Calculated results with some random noise added

According to approximate HSE06, the oxygen vacancy beside substitutional nitrogen on the oxygen sublattice in polar orthorhombic HfO2 (space group Pca21) (remark: a level of N_O–v_O may be missing) has an energy released by the reaction N_O(-1) + v_O(+1) → N_O–v_O(0) of 0.37 eV. At the approximate HSE06 level, a nearest-neighbor pair of a missing carbon atom and a N_C substitution in zinc-blende SiC shows a neutral-state association energy of 0.29 eV. According to approximate HSE06, Hf occupying one Al site immediately neighbouring H at an interstitial site in θ-Al2O3 has a charge-neutral pair binding energy of 3.95 eV.